Surrogate-model predictions

{"compound": "wurtzite AlN", "space_group": "P63mc", "system": "As on N's site next to Sc on Al's site", "method": "ML-HSE06", "binding energy Eb (As_N^{+1} + Sc_Al^{0} → (As_N–Sc_Al)^{+1}, > 0 is attractive) [eV]": 0.17}
{"compound": "low quartz (SiO2)", "system": "Nb–H defect pair (Nb_Si–H_i)", "method": "ML-estimated HSE06", "binding energy Eb (Nb_Si^{0} + H_i^{0} → (Nb_Si–H_i)^{0}, > 0 is attractive) [eV]": 2.48}
{"compound": "HfZrO4", "space_group": "Pc", "system": "vacancy of Hf next to interstitial Cu, an ordered alloy", "method": "estimated HSE06", "binding energy Eb (V_Hf^{0} + Cu_i^{+2} → (V_Hf–Cu_i)^{+2}, > 0 is attractive) [eV]": 1.9}
{"compound": "β-Ga2O3", "system": "Mn–Li defect pair (Mn_Ga–Li_i)", "method": "estimated HSE06", "binding energy Eb (Mn_Ga^{+1} + Li_i^{+1} → (Mn_Ga–Li_i)^{+2}, > 0 is attractive) [eV]": -0.34}
{"compound": "wurtzite GaN", "space_group": "P63mc", "system": "C on Ga's site next to Cu on Ga's site", "method": "estimated HSE06", "binding energy Eb (C_Ga^{+1} + Cu_Ga^{-2} → (C_Ga–Cu_Ga)^{-1}, > 0 is attractive) [eV]": 1.32}
{"compound": "Si", "system": "B–Cl defect pair (B_Si–Cl_i)", "method": "surrogate HSE06", "binding energy Eb (B_Si^{-1} + Cl_i^{+1} → (B_Si–Cl_i)^{0}, > 0 is attractive) [eV]": 0.77}
{"compound": "HfO2", "space_group": "Pca21", "system": "I on O's site next to interstitial H", "method": "ML-estimated HSE06", "binding energy Eb (I_O^{+5} + H_i^{+1} → (I_O–H_i)^{+6}, > 0 is attractive) [eV]": -0.51}
{"compound": "zinc-blende GaAs", "space_group": "F-43m", "system": "Cu on Ga's site next to Mg on Ga's site", "method": "estimated HSE06", "binding energy Eb (neutral pair from neutral constituents, > 0 is attractive) [eV]": 0.16}
{"compound": "baddeleyite (ZrO2)", "system": "Mn–H defect pair (Mn_Zr–H_i)", "method": "estimated HSE06", "binding energy Eb (Mn_Zr^{-2} + H_i^{-1} → (Mn_Zr–H_i)^{-3}, > 0 is attractive) [eV]": -0.28}
{"compound": "rhombohedral LaAlO3", "space_group": "R-3c, no. 167", "system": "Re–Sc defect pair (Re_Al–Sc_Al)", "method": "estimated HSE06", "binding energy Eb (Re_Al^{+3} + Sc_Al^{0} → (Re_Al–Sc_Al)^{+3}, > 0 is attractive) [eV]": 0.09}
{"compound": "bixbyite In2O3", "space_group": "Ia-3", "system": "B on In's site next to N on O's site", "method": "ML-predicted HSE06", "binding energy Eb (B_In^{0} + N_O^{+4} → (B_In–N_O)^{+4}, > 0 is attractive) [eV]": 1.89}
{"compound": "ZnO", "system": "Ca–Li defect pair (Ca_Zn–Li_i)", "method": "ML-estimated HSE06", "binding energy Eb (Fermi level at the conduction band minimum, > 0 is attractive) [eV]": 0.06}